Rough figures, taken from calculations and perturbed at random.

The approximate DFT-HSE06 value of the E$_{bind}$ (positive = bound) for neutral defects for yttrium replacing hafnium next to interstitial hydrogen ($\mathrm{Y_{Hf}}$–$\mathrm{H_{i}}$) in monoclinic HfO$_{2}$ is 5.32 eV.
According to approximate DFT-HSE06, the E$_{bind}$ (positive = bound) for neutral defects for Hf on Al's site next to interstitial H in α-Al2O3 (R-3c) equals 4.0 eV.
The value we adopt for the approximate DFT-HSE06 E$_{bind}$ (positive = bound) for neutral defects of aluminum replacing zinc next to lithium replacing zinc ($\mathrm{Al_{Zn}}$–$\mathrm{Li_{Zn}}$) in InGaZnO$_{4}$ (P2/m, ordered mixed crystal) is about 3.53 eV.
For the E$_{bind}$ (positive = bound) for neutral defects of P on Si's site next to a vacancy of Hf in HfSiO4 (I41/amd) (remark: P_Si–v_Hf can rearrange into a lower defect), approximate DFT-HSE06 yields 5.9 eV.
As for In on Ga's site next to Si on As's site in zinc-blende GaAs (F-43m) (remark: In_Ga–Si_As(0) may not be converged), the E$_{bind}$ (positive = bound) for neutral defects with approximate DFT-HSE06 comes out at about 0.46 eV.
For a system consisting of magnesium replacing silicon next to sulfur replacing carbon ($\mathrm{Mg_{Si}}$–$\mathrm{S_{C}}$) in 4H-SiC, the approximate DFT-HSE06 E$_{bind}$ (positive = bound) for neutral defects is 5.79 eV.
In the approximate DFT-HSE06 description of N on O's site next to a vacancy of O in HfO2 (Pca21) (remark: a level of N_O–v_O may be missing), the E$_{bind}$ (positive = bound) for neutral defects is 2.54 eV.
The short answer is that the approximate DFT-HSE06 E$_{bind}$ (positive = bound) for neutral defects for N on O's site next to Si on Hf's site in HfSiO4 (I41/amd) is 1.10 eV.
The E$_{bind}$ (positive = bound) for neutral defects that approximate DFT-HSE06 assigns to germanium replacing gallium next to manganese replacing gallium ($\mathrm{Ge_{Ga}}$–$\mathrm{Mn_{Ga}}$) in GaN is about 2.48 eV.
The E$_{bind}$ (positive = bound) for neutral defects obtained with approximate DFT-HSE06 for oxygen replacing selenium next to interstitial hydrogen ($\mathrm{O_{Se}}$–$\mathrm{H_{i}}$) in 2H-WSe$_{2}$ is 0.39 eV.
